Estimates from a network trained on simulations for possibly hypothetical materials.

Crystal, Theory, Remark, VBO (first layer − the second layer) [eV]
La0.5Bi0.5Al0.75Sc0.25O3/PbTiO3 heterojunction on Ba0.5Pb0.5TiO3(001), an ML model of a dielectric-dependent hybrid + spin-orbit coupling, this method failed a lab check, -0.80
β-Al0.25In0.25Ga1.5O3/β-AlFeO3 heterojunction on β-Ga2O3(001), an ML model of a dielectric-dependent hybrid + spin-orbit coupling, this method failed a lab check, 0.03
PbGeO3/NaSbO3 on LaGaO3(001), an ML model of a dielectric-dependent hybrid + spin-orbit coupling, this method failed a lab check, 1.73
LaScO3/BaGeO3 on Sr0.5Pb0.5Zr0.25Ti0.75O3(001), an ML model of a dielectric-dependent hybrid + spin-orbit coupling, this method failed a lab check, -0.02